Estimates for ideal, clean interfaces

[ML-r²SCAN+rVV10] TiN(001) on TiC(001) (rock salt structure) (remark: this method has passed no lab check, and failed one on pairs that react): work of separation = 1.36 J/m²
[ML-r²SCAN+rVV10] film of tetragonal CuAl₂(110) on cubic DyH₂(111): work of separation = 1.81 J/m²
[ML-r²SCAN+rVV10] film of orthorhombic HfSi₂(010) on rhombohedral Fe₂O₃(011̄2) (remark: this method failed a lab check: work of separation): work of separation = 2.84 J/m²
[ML-r²SCAN+rVV10] Fm-3m K2Se(110) on R-3m NaScO2(10-14): work of separation = 0.39 J/m²
[ML-r²SCAN+rVV10] film of orthorhombic YSi(001) on monoclinic V₂Se₉(110) (remark: this method failed a lab check: work of separation): work of separation = 1.94 J/m²
[ML-r²SCAN+rVV10] film of cubic TbHg(100) on β-W(100): work of separation = 4.22 J/m²
[ML-r²SCAN+rVV10] film of tetragonal Fe₂B(101) on cubic CoGa(111): work of separation = 3.98 J/m²
[ML-r²SCAN+rVV10] film of cubic TaN(100) on tetragonal Ni₃P(110): work of separation = 2.65 J/m²
[ML-r²SCAN+rVV10] Pt(111) on SrF2(111) (fluorite structure) (remark: this method failed a lab check: a work of adhesion's change between two substrates): work of separation = 0.58 J/m²
[ML-r²SCAN+rVV10] film of L12 NbRh₃(100) on loellingite FeAs₂(101) (remark: this method failed a lab check: work of separation): work of separation = 3.68 J/m²
[ML-r²SCAN+rVV10] Pb(111) on AlN(11−20) (wurtzite structure) (remark: this method failed its lab check): work of separation = 0.68 J/m²
[ML-r²SCAN+rVV10] film of rhombohedral RbHoSe₂(0001) on hexagonal GaS(0001): work of separation = 0.2 J/m²
[ML-r²SCAN+rVV10] film of tetragonal CuMnAs(001) on tetragonal Hf₅Te₄(110): work of separation = 1.76 J/m²
[ML-r²SCAN+rVV10] film of cubic LaCd(100) on TaN(112̄0) (P6̄2m): work of separation = 3.14 J/m²
[ML-r²SCAN+rVV10] film of cubic ZrC(100) on monoclinic BiScO₃(010) (remark: this method failed a lab check: work of separation): work of separation = 1.82 J/m²
[ML-r²SCAN+rVV10] P-6m2 NbN(10-12) on C2/m Al2O3(100) (remark: this method failed a lab check: work of separation): work of separation = 2.36 J/m²
[ML-r²SCAN+rVV10] film of cubic MgAu(111) on orthorhombic ScGe(010): work of separation = 1.97 J/m²
[ML-r²SCAN+rVV10] baddeleyite-structured HfO₂(111) covered by Mg(0001) (remark: this method failed a lab check: a work of adhesion's change between two substrates): work of separation = 0.84 J/m²
[ML-r²SCAN+rVV10] Fm-3m NbN(100) on P-3m1 Ta2C(0001): work of separation = 3.51 J/m²
[ML-r²SCAN+rVV10] film of α-Pt₂Si(101) on cubic LaSn₃(100): work of separation = 2.46 J/m²
[ML-r²SCAN+rVV10] LaOBr(001) covered by Hf(0001) (remark: this method failed a lab check: a work of adhesion's change between two substrates): work of separation = 0.62 J/m²
[ML-r²SCAN+rVV10] Ca-ended CaSnO₃(010) covered by Ru(0001) (remark: this method failed a lab check: a work of adhesion's change between two substrates): work of separation = 1.16 J/m²
[ML-r²SCAN+rVV10] Pm-3m Ca3SnO(110) on Pmmm KAuO2(011): work of separation = 1.19 J/m²
[ML-r²SCAN+rVV10] Pm-3n Mo3Ge(100) on Pm-3m SmRh(100): work of separation = 4.91 J/m²
[ML-r²SCAN+rVV10] film of L12 NbIr₃(111) on hexagonal Ti₂AlC(0001): work of separation = 5.59 J/m²
[ML-r²SCAN+rVV10] film of tetragonal Co₂B(101) on trigonal Ta₂C(101̄0): work of separation = 6.06 J/m²
[ML-r²SCAN+rVV10] film of hexagonal Nb₂GaC(0001) on hexagonal Re(101̄0): work of separation = 5.3 J/m²
[ML-r²SCAN+rVV10] P4/mbm Nb3B2(100) on P63/mmc AuSn(10-10): work of separation = 2.78 J/m²
[ML-r²SCAN+rVV10] OsO₂(101) covered by CuAu(101) (remark: this method has passed no lab check, and failed one on pairs that react): work of separation = 1.62 J/m²
[ML-r²SCAN+rVV10] film of L10 MnPt(101) on cubic ScSe(100): work of separation = 1.93 J/m²
[ML-r²SCAN+rVV10] Im-3m Fe(111) on Fm-3m Rh2P(111): work of separation = 4.35 J/m²
[ML-r²SCAN+rVV10] film of α2-Ti₃Al(0001) on cubic Fe(100): work of separation = 4.67 J/m²